Estimates for ideal, clean interfaces

compound & functional & remark & work of separation (WoS) [J m⁻²] \\
\hline
I-43m Pd$_{16}$S$_7$ (110) grown on P-3m1 Ho$_2$O$_2$Se (01-11) & estimated r2SCAN+rVV10 & this method failed a lab check: work of separation & 1.29 \\